Approximate values from a learned model (not calculations).

[ML-r²SCAN] Ti2Ga3 on Ge(110): interface energy = 0.8 J/m²
[ML-r²SCAN] CuS6V3 [P6322], point defect Va_S^0, S-rich conditions: defect formation energy = 2.1 eV
[ML-r²SCAN] BeCaMnP2 [P3m1]: mean lattice thermal conductivity with one isotope of each element at 300 K by the Boltzmann equation in r2SCAN = 10 W/(m K)
[ML-r²SCAN] N6NbScZr4 [C2/m]: bulk modulus = 263 GPa
[ML-r2SCAN with HSE06's shift] glassy Mg0.89Zr0.11O1.11 (remark: a learned potential made the glass; this method failed a lab check): estimated Tauc gap = 4.7 eV
[ML-r²SCAN] glassy Si0.85Ba0.15O1.85 (remark: a learned potential made the glass): static dielectric constant = 5.7
[ML-r2SCAN+rVV10] Cs2Sb2Zr [Ibam]: energy of formation = -0.7 eV per atom
[ML-r2SCAN+rVV10 with HSE06 band edges] ordered Hg0.25Mg0.75Te [I-42m], point defect Zr_Hg (remark: further charges may be stable): transition level above valence band (0/-1) = 2.3 eV
[ML-r²SCAN] Si9O3N10 [P63/m], temperature: 300: mean lattice thermal conductivity with one isotope of each element at 300 K by the Boltzmann equation in r2SCAN = 80 W/(m K)
[ML-r2SCAN+rVV10 with HSE06 band edges] ZrS2 monolayer supported on As(0001) (remark: this method failed a lab check): electron barrier = 0.3 eV
[ML-r2SCAN+rVV10] BiIr3O2Se4 [C2]: mean lattice thermal conductivity with one isotope of each element at 300 K by the Boltzmann equation in r2SCAN = 6 W/(m K)
[ML-r2SCAN+rVV10] WC-terminated W2C(110)–Pd(111) interface (remark: this method failed a lab check): work of separation = 4.3 J/m²
[ML-r²SCAN] CdPt [P4/nmm]: plasma frequency = 6.9 eV
[ML-r2SCAN+rVV10] Al2Ba3Ga4Te12 [I41/a]: mean linear thermal expansion at 300 K = 13 ppm/K
[ML-r²SCAN] AgAlHg2S4 [Cm], (001) surface: surface energy = 0.2 J/m²
[ML-r2SCAN+D3] glassy Si0.08As0.25Se0.67 (remark: a learned potential made the glass): estimated gap without tail states = 1.8 eV
[ML-HSE] amorphous Sr52Si46Ti2 oxynitride with 9% N (remark: a learned potential made the glass): estimated gap with tail states = 4.5 eV
[ML-r2SCAN+rVV10] glassy Ga0.67In0.33Ox (remark: a learned potential made the glass): density = 5.9 g/cm³
[ML-r2SCAN+rVV10] BiCu2SbS4 [P-1], (011) surface: ionization potential = 4.9 eV
[ML-r2SCAN+rVV10 with HSE06 band edges] trirutile Bi2MgO6(110)/cubic C(100) interface, coincidence cell 2: valence offset (film less substrate) = -0.4 eV
[ML-r²SCAN] Gd2InO2 [I4/mmm], (001) surface: work function = 4.3 eV
[ML-r2SCAN+rVV10] Ag4Ga2Se5 [P-1]: mean electron mass = 0.13 electron masses
[ML-r2SCAN+rVV10 with HSE06 band edges] rhombohedral NaHoS2(10-14)/cubic GaN(100) interface (remark: 4f levels left out): valence offset (film less substrate) = -0.4 eV
[ML-r²SCAN] Fe3Sc2Si [P63/mmc], (20-21) surface: work function = 3.6 eV